Estimates, from a fitted model

# ML-estimated elastic stiffness constant C44 [GPa]; ML-estimated melting temperature T_m [K]; ML-estimated Debye temperature [K]; ML-estimated volume modulus [GPa]; ML-estimated shear modulus G [GPa]
GaPt7 80, 1700, 231, 270, 64
Hf2GaI11 6.9, 700, 108, 12, 6.7
Cu4Rh 79, 1200, 324, 160, 53
Hf6MgIn15 43, 1300, 238, 80, 42.7
B2CHoPt2 68, 2200, 336, 220, 89
Nb0.49Mo0.51 56, 2600, 366, 220, 80
Re0.63Mo0.37 120, 2700, 375, 330, 132
Tl2IrO5 44, 1300, 254, 150, 42.8